ML estimates (not simulated directly).

We ran ML-r2SCAN on a (2 1 0)-oriented surface of cubic CsLi2P (space group No. 225) and found that its E_surf is 0.33 J/m2.

We ran ML-r2SCAN with HSE06 band edges on ScRu on 6H-SiC(0001) (remark: this method failed a lab check) and found that its electron Schottky barrier is 1.02 eV.

When Co3Ta in contact with amorphous SiO2 is calculated with ML-r2SCAN (remark: a learned potential made the glass), the unrelaxed W_sep is 1.37 J/m2.

We ran ML-r2SCAN+U on tetragonal MgNiMnO4 (space group No. 91) and found that its formation energy from the elements is -2.07 eV atom⁻¹.

When Zr9Mn4V3N8 (space group Cmm2) is calculated with ML-r2SCAN, the formation energy from the elements is -1.31 eV atom⁻¹.

When Sn (100)/YF3 (010) is calculated with ML-r2SCAN+rVV10 with HSE06 band edges, the electron Schottky barrier is 3.74 eV.

We ran ML-r2SCAN on the interface between TaPd3 and GaN (000-1) and found that its γ_int is 1.52 J/m2.

When amorphous Si74La26 oxide is calculated with ML-r2SCAN+rVV10 (remark: a learned potential made the glass), the tensile modulus is 67 GPa.

When AuAl2 on Ge(001) is calculated with ML-r2SCAN with HSE06 band edges (remark: this method failed a lab check), the electron Schottky barrier is 0.67 eV.

When Cmcm Hf3AlN (001)/P6_3/mcm Ti5Si3 (10-10) is calculated with ML-r2SCAN+rVV10 (remark: this method failed a lab check), the work of separation is 3.75 J/m2.

When TaMgAl2Ge2 (space group P-3m1) is calculated with ML-r2SCAN, the free-carrier plasma frequency is 4.91 eV.

When Sc3AgN (space group Pm-3m) is calculated with ML-HSE06, the predicted electronic band gap is 0.00 eV.